ML estimates for known or invented materials (not first-principles results).

Calculations on paired Cu-on-Au and Au-on-Cu antisites in AuNi4Cu in F-43m (charge: 0) with ML-r²SCAN yield an antisite pair formation energy (nearby sites) of -0.12 eV.
With ML-r²SCAN, we obtain for ZnAl3ZrN5 in P2221 an electronic contribution to the dielectric constant from r2SCAN of 5.38.
With ML-r²SCAN, we obtain for SbLu2O4F in P32 a high-frequency relative permittivity of 4.09.
With ML-r²SCAN, we obtain for amorphous W80Mg20 oxide (remark: a learned potential made the glass) a static dielectric constant of 9.9.
With ML-r2SCAN+rVV10 with HSE06 band edges, we obtain for monolayer GaS on NiSi2(111) (remark: this method failed a lab check) an n-SBH of 0.97 eV.
Calculations on the (010) surface of Y6RhZn5 in Cmmm with ML-r²SCAN yield a work function Φ of 3.47 eV.
Calculations on Ba2ZnAs2(110) [Ibam] on a GaSe(0001) [P-6m2] substrate with ML-r2SCAN+rVV10 with HSE06 band edges yield a valence band offset (Ba2ZnAs2 relative to GaSe) of 1.58 eV.
Calculations on CuCl(110) [F-43m] on an AlInN2(100) [Pmc21] [wurtzite (11-20)] substrate with ML-r2SCAN+rVV10 with HSE06 band edges yield a valence band offset (CuCl relative to AlInN2) of 0.78 eV.
Calculations on the (110) surface of BeGa2GeAs4 in I-42m (from the bulk band edges) with ML-r2SCAN+rVV10 yield an ionisation energy of 5.16 eV.
Calculations on LiCu2Se2(0001) in P-3m1 with ML-r²SCAN yield a surface formation energy of 0.26 J/m².
Calculations on Si0.5625Ge0.4375/AlAs0.8125P0.1875 on Si0.875Sn0.125(001) with ML-HSE06 + spin-orbit coupling (remark: this method failed a lab check) yield a valence band offset (Si0.5625Ge0.4375 relative to AlAs0.8125P0.1875) of 0.77 eV.
Calculations on Sr2La2O5(010) in Pbam (from the bulk band edges) with ML-HSE06 yield an ionisation energy of 4.36 eV.